# Properties predicted by machine learning for possibly hypothetical materials (not first-principles results)

β-Ga₂O₃/β-AlIn₀.₂₅Ga₀.₇₅O₃ interface grown on β-Al₀.₂₅Ga₁.₇₅O₃(001)
functional: an ML model of a dielectric-dependent hybrid + spin-orbit coupling
remark: this method failed a lab check
hole barrier from the first layer into the second: 0.13 eV

BiScO₃/SrTiO₃ interface grown on SrTiO₃(001)
functional: an ML model of a dielectric-dependent hybrid + spin-orbit coupling
remark: this method failed a lab check
hole barrier from the first layer into the second: 0.70 eV

NaNbO3/Ba0.5Pb0.5SnO3 on PbHf0.75Sn0.25O3(001)
functional: an ML model of a dielectric-dependent hybrid + spin-orbit coupling
remark: this method failed a lab check
hole barrier from the first layer into the second: 0.28 eV

β-Al1.25In0.25Ga0.5O3/β-Al0.25Ga1.75O3 on β-Al0.75In0.25GaO3(010)
functional: an ML model of a dielectric-dependent hybrid + spin-orbit coupling
remark: this method failed a lab check
hole barrier from the first layer into the second: -0.18 eV

CaSnO₃/LaAl₀.₂₅Ga₀.₇₅O₃ interface grown on SrTiO₃(001)
functional: an ML model of a dielectric-dependent hybrid + spin-orbit coupling
remark: this method failed a lab check
hole barrier from the first layer into the second: -0.76 eV

Ba0.5Pb0.5TiO3/KTa0.25Nb0.75O3 on KTaO3(001)
functional: an ML model of a dielectric-dependent hybrid + spin-orbit coupling
remark: this method failed a lab check
hole barrier from the first layer into the second: 0.78 eV

YInO₃/BiAl₀.₅Y₀.₅O₃ interface grown on BiLuO₃(001)
functional: an ML model of a dielectric-dependent hybrid + spin-orbit coupling
remark: this method failed a lab check
hole barrier from the first layer into the second: -0.39 eV

SrSnO₃/KTaO₃ interface grown on NaTa₀.₇₅Nb₀.₂₅O₃(001)
functional: an ML model of a dielectric-dependent hybrid + spin-orbit coupling
remark: this method failed a lab check
hole barrier from the first layer into the second: -0.35 eV

LaGa0.25Y0.75O3/PbZr0.75Hf0.25O3 on KTaO3(001)
functional: an ML model of a dielectric-dependent hybrid + spin-orbit coupling
remark: this method failed a lab check
hole barrier from the first layer into the second: -0.71 eV

β-Al₀.₂₅In₀.₂₅Ga₁.₅O₃/β-Al₁.₅In₀.₅O₃ interface grown on β-Ga₂O₃(010)
functional: an ML model of a dielectric-dependent hybrid + spin-orbit coupling
remark: this method failed a lab check
hole barrier from the first layer into the second: 0.24 eV

β-Al₁.₅Ga₀.₅O₃/β-Al₀.₇₅Ga₁.₂₅O₃ interface grown on β-Al₁.₂₅Ga₀.₇₅O₃(001)
functional: an ML model of a dielectric-dependent hybrid + spin-orbit coupling
remark: this method failed a lab check
hole barrier from the first layer into the second: -0.22 eV

β-Al₁.₂₅In₀.₂₅Ga₀.₅O₃/β-Al₀.₇₅Ga₁.₂₅O₃ interface grown on β-Al₁.₂₅In₀.₂₅Ga₀.₅O₃(001)
functional: an ML model of a dielectric-dependent hybrid + spin-orbit coupling
remark: this method failed a lab check
hole barrier from the first layer into the second: -0.14 eV